At the ML-DD-RSH-CAM level, In on Y's site in Y8GaAl7O24 in P-1 (remark: further charges may be stable) shows a trap level Et − Ev (−1/0) of 6.11 eV.
According to ML-r²SCAN+rVV10, tetragonal SrZn₃ in #97 has a ΔHf of -0.22 eV atom⁻¹.
According to ML-r²SCAN, Zr₅Ge₃/AlGaN₂(0001) has an interface energy of 0.80 J m⁻².
At the ML-r²SCAN with HSE06's shift level, amorphous GeSbTeSe (atomic ratio Ge:Sb:Te:Se = 46:6:10:38) (remark: a learned potential made the glass; this method failed a lab check) shows a predicted Tauc optical gap of 0.63 eV.